Estimated by a model fitted to DFT

When the Pd_Si–V_Si center in Si is calculated with surrogate HSE06, the binding energy for p-type limit, E_F = E_v (positive means attraction) is 1.71 eV.
When the Te_P–Nᵢ center in InP is calculated with ML-predicted HSE06 (remark: shallow levels aren't counted), the ε(2+/+) − E_v is 0.12 eV.
We ran ML-HSE06 on the F_C–Cuᵢ center in 4H-SiC and found that its binding energy for F_C³⁺ + Cuᵢ⁺ -> (F_C–Cuᵢ)⁴⁺ (positive means attraction) is -1.1 eV.
We ran estimated HSE06 on the Si_B–Zr_B center in hexagonal BN (remark: shallow levels aren't counted) and found that its E_c − ε(0/-) is 1.21 eV.
We ran surrogate HSE06 on the C_La–Fe_La center in A-type La₂O₃ (remark: shallow levels aren't counted) and found that its ε(0/2-) − E_v is 4.01 eV.
We ran surrogate HSE06 on the Cᵢ–Naᵢ center in cubic diamond (C) (remark: shallow levels aren't counted) and found that its E_c − ε(+/0) is 2.9 eV.
When the K_Mo–P_S center in 2H-MoS₂ (space group P6₃/mmc, No. 194) is calculated with estimated HSE06, the binding energy for neutral defects (positive means attraction) is 1.33 eV.
When As migration by the vacancy mechanism in MgO (space group Fm-3m) (rock-salt, on O's site, paired with a vacancy of O, charge -1) is calculated with estimated HSE06, the migration barrier is 4.84 eV.
We ran ML-estimated HSE06 on Ge on Ga's site next to interstitial Ni in β-Ga2O3 (space group C2/m) and found that its binding energy for n-type limit, E_F = E_c (positive means attraction) is 0.1 eV.
We ran surrogate r²SCAN on diffusion of interstitial F in tetragonal TiSrO₃ (space group I4/mcm, No. 140) (tetragonal, singly negative) and found that its migration barrier is 1.08 eV.
When C on Ge's site next to Cl on Ge's site in diamond-cubic Ge (space group Fd-3m) is calculated with ML-predicted HSE06 (remark: shallow levels aren't counted), the ε(+/0) − E_v is 0.57 eV.
We ran surrogate HSE06 on the B_Y–Zn_Y center in cubic Y₂O₃ (space group Ia-3, No. 206) (remark: shallow levels aren't counted) and found that its ε(2+/+) − E_v is 0.7 eV.
When the Fᵢ–Mnᵢ center in rutile SnO₂ is calculated with ML-HSE06, the binding energy for neutral defects (positive means attraction) is 2.51 eV.
We ran estimated HSE06 on Ni migration by the interstitial mechanism in HfO2 (space group Pca21) (polar orthorhombic, charge +1) and found that its migration barrier is 1.75 eV.
We ran estimated HSE06 on diffusion of interstitial P in monoclinic Al₂O₃ (space group C2/m, No. 12) (θ-phase, singly positive) and found that its migration barrier is 0.72 eV.
When the Lu_Zn–Feᵢ center in cubic ZnS is calculated with ML-predicted HSE06 (remark: shallow levels aren't counted), the ε(3+/2+) − E_v is 0.35 eV.